Estimates from a network trained on simulations (not calculations).

Formula & Symmetry & Theory & B$_{0}$ [GPa] \\
\hline
LaZn$_{2}$AlGe & P4/nmm & ML-DFT (r2SCAN) & 81 \\